We take the ML-estimated volume per atom of CsScV2H2O8 (P21/c) to be 14.65 Å³/atom.

K2Pb3C3S9F2 is known to have a room-temperature ML-estimated forbidden gap of 2.8 electron volts.

material=P0.2I1.8O5, property=ML-estimated E_g, value=3.41 eV

Correction: the ML-estimated total thermal conductivity of Si0.46Ge0.54 is 269 W/(m K).

Mn2S7; ML-estimated dielectric constant; 9.4

Table 1. Selected properties of K3Ta2SbS11. ML-estimated band gap: 2.09 eV

Cu3SnSe3Cl (R3m) has a room-temperature ML-estimated highest zone-center phonon frequency of 260 cm-1.

Li2WO6H4 (Pbca) (room temperature) — ML-estimated refractive index: 1.62